Calculated results with some random noise added

Q: What does approximate HSE06 give for Ta occupying one Hf site next to substitutional C on the O site in monoclinic HfO2 (remark: C_O–Ta_Hf(+7) may not be converged; the host may rearrange around C_O–Ta_Hf(+5); C_O–Ta_Hf(+5) may not be converged)?
A: The position of the +7/+5 level above the VBM is 1.28 eV.